| formula | space group | theory | predicted band gap [eV] |
|---|---|---|---|
| HgCd8Be7O16 | I-4 | ML-r²SCAN | 1.20 |